Surrogate-model predictions

Compound  Functional  Work of separation [J/m²]
Pm-3n Nb3Pt(110) on P6/mmm ThNi2(10-11)  ML-estimated r²SCAN+rVV10  3.79